Values estimated by a neural network for materials that may not exist (not first-principles results)

Formula	Symmetry	Case	Method	Remark	Result
Na3AuS2	R-3c	(10-14) surface	ML-r²SCAN	-	ionisation energy 4.05 eV
SnClF (stannous chlorofluoride)	Pnma	-	ML-DD-r2SCANH with spin-orbit coupling	-	predicted bandgap energy 4.96 eV
Hf3Ti3Mo2C8	P222	-	ML-r²SCAN	-	plasma energy 2.61 eV
amorphous gallium aluminum yttrium oxynitride (Al/(Ga+Al+Y) = 0.22, Y/(Ga+Al+Y) = 0.12, N/(N+O) = 0.24)	-	-	an ML model of a learned potential	-	density 4.23 g/cm^3
Zr0.78Mg0.15Si0.07 metallic glass	-	-	ML-r²SCAN	a learned potential made the glass	density 5.73 g/cm^3
Si1−xGex (x = 0.25)/AlxGa1−xP (x = 0.25) heterostructure on GaAs(110)	-	-	ML-HSE06 + spin-orbit coupling	this method failed a lab check	conduction-band offset (second layer minus the first layer) 0.36 eV
Sc4GaAlN2	P-6m2	(0001) surface	ML-PBEsol	-	work function 4.32 eV
a-Si0.52Al0.38B0.1O1.76	-	-	ML-r2SCAN+rVV10	a learned potential made the glass	elastic modulus 76 GPa
Zr5Ga4Au	P4/mmm	-	ML-r²SCAN	-	plasma energy 4.33 eV
InGa2N3	Cc	-	ML-r²SCAN	-	optical permittivity ε_opt 6.42
LaCuTeSe	P3m1	-	ML-r2SCAN+rVV10	-	bulk modulus K 57 GPa
amorphous C61B30H9 at 1.727 g/cm³	-	-	ML-r2SCAN+rVV10	a learned potential made the glass	elastic modulus 153 GPa
AlIn4Fe2Sb2(20-21) surface	P-3m1	-	ML-r²SCAN	-	surface energy per unit area 0.55 J m⁻²
PtTe2/ML MoS2 junction	-	-	ML-r2SCAN+rVV10 with HSE06 band edges	this method failed a lab check	φBn 0.35 eV
Ni3Bi2Sb(130) surface	Cmcm	-	ML-r²SCAN	-	hydrogen adsorption energy calculated with the r²SCAN functional -0.33 eV
Rb2Ge4O9(001) surface	C2/m	-	ML-r2SCAN+rVV10	-	ionisation energy 5.08 eV